Properties predicted by machine learning for materials that may not exist.

formula & space group & functional & estimated E$_{gap}$ [eV] \\
\hline
Li$_{2}$ZnGe & F-43m, No. 216 & ML-r2SCAN & 0.25 \\
MnH6C2P2O6 & P-1 & ML-r2SCAN & 3.96 \\
C$_{4}$H$_{10}$N$_{4}$O$_{6}$ & P2$_{1}$/c, No. 14 & ML-r²SCAN+rVV10 & 3.82 \\
Ca5Pd2Zr12 & C2221 & ML-r2SCAN & 0.00 \\